Machine-learning estimates, not calculations

| Formula | Case | Theory | Binding energy (positive if they attract) (W_Al(-2) + W_Al(-2) → W_Al–W_Al(-4)) [eV] |
|---|---|---|---|
| α-Al2O3 | W on the Al sublattice next to the W-on-Al substitution | surrogate HSE06 | 0.59 |